Predictions of a model fitted to DFT for possibly hypothetical materials

Calculations on 72.6SiO2–11.7La2O3–15.6MgO glass (mol%) with an ML model of a learned potential yield a mass density ρm of 3.30 g/cm³.
With ML-r2SCAN meta-GGA, we obtain for NiSbTe(001) (P2_1/c, No. 14) a work function φ of 4.70 eV.
With ML-r2SCAN meta-GGA, we obtain for a single Sc ↔ Se site swap in Sc2O2Se (Cc, No. 9) (charge: 0) a site-exchange energy for two neighboring atoms of 9.42 eV.
Calculations on the single-layer ZrNCl/CuZn (110) interface with ML-r2SCAN+rVV10 with HSE06 band edges (remark: this method failed a lab check) yield an electron Schottky barrier of 0.26 eV.
With ML-r2SCAN meta-GGA, we obtain for La0.67B0.26Si0.07O1.423N0.075 glass (remark: a learned potential made the glass) an ε(0) of 19.9.
Calculations on the junction between In0.4375Ga0.5625As and Al0.125Ga0.875As0.25Sb0.75, coherently strained to (001)-oriented Al0.8125Ga0.1875Sb with ML-HSE06 with spin–orbit coupling (remark: this method failed a lab check) yield a conduction-band edge of Al0.125Ga0.875As0.25Sb0.75 above that of In0.4375Ga0.5625As of 0.62 eV.
With an ML model of a dielectric-dependent hybrid with spin–orbit coupling, we obtain for the junction between β-Al1.25Ga0.75O3 and β-Ga2O3, coherently strained to (010)-oriented β-Al1.5Ga0.5O3 (remark: this method failed a lab check) a valence-band edge of β-Al1.25Ga0.75O3 above that of β-Ga2O3 of -0.08 eV.
Calculations on AgIrF5(010) (C2/c, No. 15) (from the bulk band edges) with ML-r2SCAN meta-GGA yield an ionisation energy of 6.99 eV.
Calculations on interstitial P in Sn3SiO8 (Immm) with an ML model of the study of a defect (r2SCAN, against HSE06's band edges) (remark: further charges may be stable) yield a defect formation energy for a midgap Fermi level, minimized over the allowed atomic chemical potentials of 0.40 eV.
Calculations on an AuZn (110) contact to BaSnF6 (01-12) with ML-r2SCAN+rVV10 with HSE06 band edges (remark: this method failed a lab check) yield an electron Schottky barrier of 1.22 eV.
Calculations on Sb60Ag12Te15Se13 glass with ML-r2SCAN+rVV10 (remark: a learned potential made the glass) yield an energy of formation from the elements of 0.05 eV per atom.
With ML-r2SCAN meta-GGA, we obtain for Na3GeTaHf3O12 (Cc, No. 9) a compression modulus of 140 GPa.